AgTm3O10P2 in P1, Ag interstitial (Ag_i) | ML-DD-RSH-CAM (remark: further charges may be stable; 4f levels left out) | (-/0) thermodynamic transition level above the valence band edge: 4.7 eV
gallium phosphate in P3_121, S-for-P substitution (S_P) | ML-r2SCAN with HSE06 band edges (remark: further charges may be stable) | (-/0) thermodynamic transition level above the valence band edge: 5.1 eV
ScN in F-43m, N on Sc's site | ML-DD-RSH-CAM (remark: further charges may be stable) | (-/0) thermodynamic transition level above the valence band edge: 2.8 eV
ordered MoSe0.5S1.5 in Pm, P-for-S substitution (P_S) | ML-r2SCAN+rVV10 with HSE06 band edges (remark: further charges may be stable) | (-/0) thermodynamic transition level above the valence band edge: 0.1 eV
tin disulfide in R-3m, Al-for-Sn substitution (Al_Sn) | ML-DD-RSH-CAM (remark: further charges may be stable) | (-/0) thermodynamic transition level above the valence band edge: 0.8 eV
Zn4Si3GeAs2P6 in C2/m, Cu-for-Si substitution (Cu_Si) | ML-r2SCAN with HSE06 band edges (remark: further charges may be stable) | (-/0) thermodynamic transition level above the valence band edge: 0.2 eV
Cd2Ca3O5 in R-3m, Cd vacancy defect (Vac_Cd) | ML-HSE06 (remark: further charges may be stable) | (-/0) thermodynamic transition level above the valence band edge: 0.6 eV
ZrTlCsTe3 in P2_1/c, Tl-on-Zr antisite defect (Tl_Zr) | ML-r2SCAN with HSE06 band edges (remark: further charges may be stable) | (-/0) thermodynamic transition level above the valence band edge: 0.2 eV
AlGaMg6Li6P8 in P-42m, O-for-P substitution (O_P) | ML-HSE06 (remark: further charges may be stable) | (-/0) thermodynamic transition level above the valence band edge: 1.8 eV
cubic Rb₂PtCl₆ in #225, Dy dopant on a Pt site | ML-HSE06 (remark: further charges may be stable; 4f levels left out) | (-/0) thermodynamic transition level above the valence band edge: 0.7 eV
LuTaO4 in C2/c, S on O's site | ML-r2SCAN with HSE06 band edges (remark: further charges may be stable) | (-/0) thermodynamic transition level above the valence band edge: 5.0 eV
scandium niobate in P2/c, Au-for-Sc substitution (Au_Sc) | ML-r2SCAN with HSE06 band edges (remark: further charges may be stable) | (-/0) thermodynamic transition level above the valence band edge: 2.8 eV
calcium zirconium sulfide in Pnma, Nb-for-Zr substitution (Nb_Zr) | ML-DD-RSH-CAM (remark: further charges may be stable) | (-/0) thermodynamic transition level above the valence band edge: 1.7 eV
CuIn2PS2 in I-4m2, P on S's site | ML-HSE06 (remark: further charges may be stable) | (-/0) thermodynamic transition level above the valence band edge: 0.6 eV
Sr2In2O5 in C2/m, N on O's site | ML-HSE06 (remark: further charges may be stable) | (-/0) thermodynamic transition level above the valence band edge: 1.5 eV
Ba3Ca2Si2P6 in C2/c, Ba on Ca's site | ML-HSE06 (remark: further charges may be stable) | (-/0) thermodynamic transition level above the valence band edge: 1.7 eV